Ag6 Ca5 Mg1 (Immm) by ML-r²SCAN -> total solar absorptance of an opaque surface 22.4 %
Co2 Fe1 Lu2 (Immm) by ML-r²SCAN -> reflectance at the dip minimum 53.1 %
Ag3 P11 (Cm), 300 K by ML-r²SCAN -> lattice thermal diffusivity (D_lat) 1.20 mm²/s
Bi1 Cu4 Si3 Sr2 (P-4m2) by ML-r²SCAN -> reflectivity at 450 nm 39.2 %
Al10 Co2 Ho1 (Cmcm) by ML-r²SCAN -> B 115 GPa
KCdZn2(AlO3)2F (P-31c), at 300 K by ML-r²SCAN -> phonon frequency below which 90% of the heat is carried 261 1/cm
MgZrAu2Ni2 (P-3m1) by ML-r²SCAN -> reflectivity at 450 nm 52.5 %
Mg1 O4 Zn3 (Pmc21) by ML-rev-vdW-DF2 -> volume per atom 11.8 Å3/atom